Estimates from a network trained on simulations for known or invented materials (not simulated directly)

Q: What does ML-r2SCANh, of the electrons alone, at long wavelengths give for K9Na3Al3GaTe12 (R3m)?
A: The refractive index n is 2.1.

Q: What does ML-r2SCAN give for KNaNdNbSe5 (P4/nmm, No. 129)?
A: The refractive index n is 2.5.

Q: What does ML-HSE06 give for Mg12Cu3S10O5 (Pm)?
A: The refractive index n is 2.3.

Q: What does ML-HSE06 give for IrPSe (P213, No. 198)?
A: The refractive index n is 3.6.